## NaZr2(AsO4)3 (space group R-3c)
ML-r2SCAN meta-GGA results
electronic band gap at the r2SCAN level without SOC: 4.86 eV

## Ag2BaSeS (space group I4cm)
ML-r2SCAN meta-GGA results
electronic band gap at the r2SCAN level without SOC: 1.25 eV

## C10H12O2S4Mo (space group P-1)
ML-r2SCAN meta-GGA results
electronic band gap at the r2SCAN level without SOC: 1.09 eV

## Ni(SeO3)2 (space group P21/c)
ML-r2SCAN meta-GGA results
electronic band gap at the r2SCAN level without SOC: 1.22 eV